Machine-learning estimates, not calculations

Q: What does surrogate HSE06 give for a defect pair of S on the O site and Ti on the La site in A-lanthanum oxide?
A: The Eb (EF = Ev + Eg/2, energy released on pairing) is 0.93 eV.

Q: What does ML-predicted HSE06 give for Nb on W's site next to S on W's site in 2H-WS2 (P63/mmc)?
A: The Eb (neutral pair from neutral constituents, energy released on pairing) is 0.2 eV.

Q: What does ML-HSE06 give for interstitial Ga next to interstitial N in wurtzite GaN (P63mc)?
A: The Eb (neutral pair from neutral constituents, energy released on pairing) is 3.03 eV.

Task: estimate the ML-HSE06 result for a defect pair of As on the Si site and the Li interstitial in α-quartz silica (P3₂21, no. 154).
Answer: Eb (As_Si[-1] + Liᵢ[-1] -> (As_Si-Liᵢ)[-2], energy released on pairing) 0.74 eV

Task: estimate the ML-estimated HSE06 result for a defect pair of substitutional As and the Fe interstitial in cubic diamond (carbon).
Answer: Eb (p-type limit, EF = Ev, energy released on pairing) -1.63 eV

Task: estimate the estimated HSE06 result for a defect pair of Li on the Sn site and Na on the Sn site in rutile tin dioxide (P4₂/mnm, no. 136).
Answer: Eb (Li_Sn[-1] + Na_Sn[-2] -> (Li_Sn-Na_Sn)[-3], energy released on pairing) 0.77 eV

Q: What does estimated HSE06 give for Hf on In's site next to Ni on In's site in bixbyite In2O3 (Ia-3)?
A: The Eb (EF = Ev + Eg/2, energy released on pairing) is 0.41 eV.

Q: What does estimated HSE06 give for P on O's site next to Sn on Zn's site in InGaZnO4 (P2/m) (an ordered alloy)?
A: The Eb (P_O[+5] + Sn_Zn[+2] -> (P_O-Sn_Zn)[+7], energy released on pairing) is -2.63 eV.

Q: What does ML-estimated HSE06 give for Mn on Ge's site next to N on O's site in rutile GeO2 (P42/mnm)?
A: The Eb (Mn_Ge[-1] + N_O[-1] -> (Mn_Ge-N_O)[-2], energy released on pairing) is -0.53 eV.

Task: estimate the ML-estimated HSE06 result for Ge on Be's site next to Hf on Be's site in wurtzite BeO (P63mc).
Answer: Eb (Ge_Be[-2] + Hf_Be[-1] -> (Ge_Be-Hf_Be)[-3], energy released on pairing) 1.67 eV

Task: estimate the ML-predicted HSE06 result for a defect pair of Si on the Al site and Te on the N site in wurtzite aluminum nitride (remark: shallow levels aren't counted).
Answer: donor ionization energy (0/+1) 1.29 eV

Task: estimate the ML-estimated r2SCAN result for the Cu–vacancy pair moving on the Si sublattice in 3C-silicon carbide (net charge 0).
Answer: migration barrier 4.05 eV

Task: estimate the ML-estimated HSE06 result for a defect pair of C on the Ca site and Na on the Ca site in calcium fluoride (Fm3̄m, no. 225) (remark: shallow levels aren't counted).
Answer: E(-3/-1) - E_VBM 7.08 eV

Q: What does estimated HSE06 give for interstitial Mn next to interstitial vanadium (V, which isn't a vacancy) in monoclinic HfO2 (P21/c)?
A: The Eb (Mnᵢ[+1] + vanadiumᵢ[+1] -> (Mnᵢ-vanadiumᵢ)[+2], energy released on pairing) is 0.63 eV.

Q: What does ML-HSE06 give for a defect pair of Al on the Zr site and the Be interstitial in monoclinic zirconia (P2₁/c, no. 14)?
A: The Eb (Al_Zr[-1] + Beᵢ[0] -> (Al_Zr-Beᵢ)[-1], energy released on pairing) is 0.76 eV.

Task: estimate the ML-predicted HSE06 result for a defect pair of C on the O site and a vacancy on the O sublattice in cubic scandium oxide.
Answer: Eb (C_O[+1] + V_O[+2] -> (C_O-V_O)[+3], energy released on pairing) 0.31 eV

Task: estimate the estimated HSE06 result for vanadium diffusing interstitially in β-gallium oxide (net charge +5).
Answer: migration barrier 1.11 eV

Q: What does ML-HSE06 give for a defect pair of Li on the B site and the H interstitial in boron nitride (F4̄3m, no. 216)?
A: The Eb (p-type limit, EF = Ev, energy released on pairing) is 1.84 eV.

Q: What does ML-estimated HSE06 give for N on O's site next to Nb on Al's site in α-Al2O3 (R-3c) (remark: shallow levels aren't counted)?
A: The E(+2/+3) - E_VBM is 0.6 eV.

Q: What does surrogate HSE06 give for a defect pair of F on the Ge site and the Ni interstitial in zinc-blende SiGe (ordered alloy phase) (remark: shallow levels aren't counted)?
A: The acceptor ionization energy (-1/0) is 0.7 eV.

Q: What does ML-predicted HSE06 give for a defect pair of Ti on the Zr site and Zn on the Zr site in HZO (Pc, no. 7) (ordered alloy phase)?
A: The Eb (Ti_Zr[0] + Zn_Zr[-2] -> (Ti_Zr-Zn_Zr)[-2], energy released on pairing) is 0.27 eV.

Task: estimate the estimated HSE06 result for B on In's site next to a vacancy of P in zinc-blende InP (F-43m) (remark: shallow levels aren't counted).
Answer: E(+1/+3) - E_VBM 0.37 eV

Task: estimate the ML-HSE06 result for interstitial Cl next to interstitial Li in zinc-blende GaAs (F-43m).
Answer: Eb (neutral pair from neutral constituents, energy released on pairing) 1.27 eV

Q: What does surrogate HSE06 give for a defect pair of Ti on the Zr site and the vanadium interstitial in zircon-type ZrSiO₄ (remark: shallow levels aren't counted)?
A: The E_CBM - E(-1/0) is 1.25 eV.

Task: estimate the ML-predicted HSE06 result for a defect pair of Cd on the W site and Sr on the W site in 2H-tungsten diselenide.
Answer: Eb (neutral pair from neutral constituents, energy released on pairing) 1.44 eV

Q: What does estimated r2SCAN give for Zr diffusing interstitially in orthorhombic yttrium fluoride (net charge +4)?
A: The migration barrier is 2.33 eV.

Task: estimate the surrogate HSE06 result for Al on In's site next to interstitial Be in CuAu-I ordered InGaAs2 (P-4m2) (an ordered alloy).
Answer: Eb (p-type limit, EF = Ev, energy released on pairing) -0.02 eV

Q: What does ML-HSE06 give for a defect pair of substitutional N and the vanadium interstitial in α-germanium?
A: The Eb (EF = Ev + Eg/2, energy released on pairing) is 1.84 eV.

Q: What does ML-HSE06 give for a defect pair of In on the Mo site and Nb on the Mo site in molybdenite (molybdenum disulfide) (P6₃/mmc, no. 194)?
A: The Eb (In_Mo[-1] + Nb_Mo[-1] + h⁺ -> (In_Mo-Nb_Mo)[-1], energy released on pairing) is -0.15 eV.

Q: What does ML-predicted HSE06 give for a defect pair of C on the O site and Sn on the Si site in hafnon (hafnium silicate) (remark: shallow levels aren't counted)?
A: The E(0/+2) - E_VBM is 3.18 eV.

Q: What does estimated HSE06 give for a defect pair of Nb on the Y site and the H interstitial in cubic yttrium oxide (Ia3̄, no. 206)?
A: The Eb (Nb_Y[+1] + Hᵢ[-1] -> (Nb_Y-Hᵢ)[0], energy released on pairing) is 0.68 eV.

Task: estimate the surrogate HSE06 result for Ga on Ti's site next to Zn on Ti's site in rutile TiO2 (P42/mnm).
Answer: Eb (neutral pair from neutral constituents, energy released on pairing) 0.49 eV